Learned estimates of DFT results for known or invented materials (not first-principles results):

According to ML-r²SCAN, CsKRuF<sub>6</sub> (C2/c) has an estimated smallest direct gap of 0.7 eV.
At the ML-r²SCAN level, Hg<sub>2</sub>SiO<sub>4</sub> (Fddd) shows an e⁻ polaron eff. mass of 0.6 m_0.
According to ML-r²SCAN, AuSc$_2$N (Cmcm, #63) has a crystal density of 8.1 g cm⁻³.
According to ML-r²SCAN+rVV10, MgGa<sub>2</sub>Te<sub>4</sub> (I-42m) (T/K = 300) has a phonon frequency below which 50% of the heat is carried of 38 1/cm.
At the ML-r²SCAN with HSE06 band edges level, a Se vacancy (VSe) in ordered Ba<sub>0.5</sub>Ca<sub>0.5</sub>ZnOSe (P3m1) (optimal growth conditions for forming the defect) (remark: further charges may be stable) shows a formation energy at the VBM for charge state +2 of -1.9 eV.
At the ML-r²SCAN level, a neutral Ti vacancy in Ti13Si4B22 (Pmmm) (Ti-rich) shows a ΔM<sub>net</sub> of 0.0 μB.
According to ML-r²SCAN+rVV10, Mg2SrI6 (R3m) (at 300 K) has a phonon frequency below which 90% of the heat is carried of 73 1/cm.
At the ML-r²SCAN+rVV10 shifted to the HSE06 gap level, KHCl<sub>2</sub> (I4/mcm) shows an Abbe value of 51.
According to ML-r²SCAN, a neutral V vacancy in Cs12MnV3 (P1) (V-rich) has an energy of formation with atoms fixed at their unrelaxed positions of 1.1 eV.
According to ML-r²SCAN, La<sub>3</sub>Sc<sub>9</sub>Cu<sub>2</sub>Ag<sub>10</sub> (Cmmm) has a maximum plasma frequency of 3.7 eV.
At the ML-r²SCAN+rVV10 level, the Mo(110)/IrSi(011) (MnP type) interface shows an interfacial spacing d of 1.9 Å.
According to ML-r²SCAN, Y7TiGa4Co4Rh4 (Imm2) has a figure of merit ρλ along the optimal transport axis of 19 ×10⁻¹⁶ Ω m².
According to ML-r²SCAN, BaSrZr2N4 (P4mm) has a cohesive energy of the solid of 5.8 eV atom⁻¹.
At the ML-HSE level, Ba<sub>3</sub>Ca<sub>6</sub>SnTe<sub>6</sub>O<sub>4</sub> (Cmcm) shows an estimated spin-orbit-corrected direct band-gap energy of 1.9 eV.
According to ML-r²SCAN, RaHfS<sub>3</sub> (P4/mbm) has an energy separation to the next conduction band of 0.0 eV.
At the ML-r²SCAN+U level, Na<sub>5</sub>SrCrCo<sub>3</sub>BrF<sub>18</sub> (C2/c) shows a logarithmic derivative of the magnetic moment with respect to volume of 0.0.